{"formula": "In0.375Ga0.625As0.875Sb0.125/InAlP (50% In) heterostructure (substrate: InP(001))", "xc": "ML-HSE06+SOC", "remark": "this method failed a lab check", "valence band step from the second layer to the first layer [eV]": 0.70}